Learned estimates of DFT results for materials that may not exist (not first-principles results):

ML-r²SCAN+rVV10 run on bilayer CdSeO3(H2O) (remark: this method failed a lab check) finished: reversible work of separation per unit interface area = 0.26 J/m²
ML-HSE06 run on CoFeIn2O6 (cobalt iron indium oxide) (P3m1) finished: high-frequency dielectric constant = 5.0
ML-r²SCAN+rVV10 run on amorphous 93SiO2-7GeO2 (mol%) (remark: a learned potential made the glass) finished: E_form = -2.9 eV per atom
ML-r²SCAN run on Be8Ge3MoO16 (I-42d) finished: conduction-band effective mass = 11 m₀
ML-r²SCAN run on Ta solute in Al at 550 K finished: grain boundary segregation free energy = -0.3 eV
ML-r²SCAN+rVV10 run on tetragonal Zr2Ni(101)/tetragonal Cu2CdGeSe4(103) junction (remark: this method failed a lab check) finished: work of separation (WoS) = 3.0 J/m²
ML-r²SCAN run on amorphous 66.7Sc2O3-33.3TeO2 (mol%) (remark: a learned potential made the glass) finished: zero-frequency dielectric constant = 20
ML-r²SCAN+rVV10 run on C15H15NO4 (P-1), neutral V_{C} center, μ_C at the C-rich limit finished: formation energy = 0.3 eV
ML-r²SCAN+rVV10 run on C5H13N3O4S (P-1) finished: conduction-band effective mass = 6 m₀
ML-r²SCAN+U run on LiCeMo2O8 (lithium cerium molybdenum oxide) (I-4) finished: B0 = 77 GPa
ML-r²SCAN run on Al81Zr19 metallic glass (remark: a learned potential made the glass; the modulus is about 15% above a fully relaxed glass's) finished: elastic modulus = 109 GPa
ML-r²SCAN run on Sc-Pd-Al compound ScPd2Al (Fm-3m), (311) slab finished: E_surf = 1.6 J/m²
ML-HSE06 run on Ag3CrF6 (silver chromium fluoride) (C2/c) finished: predicted electronic band gap = 3.1 eV
ML-r²SCAN+rVV10 with HSE06 band edges run on Fm-3m Li2Te(110) on I4/mmm Sr2ZrO4(110) finished: VBO (film relative to the substrate) = 2.0 eV
ML-r²SCAN run on Sr2MgSi2O7 (strontium magnesium disilicate) (P-42_1m), (101) slab finished: valence band maximum below the vacuum level = 5.6 eV
ML-r²SCAN run on Ga3Ge2 (gallium germanide) (P2_1/m), (100) slab finished: E_surf = 0.6 J/m²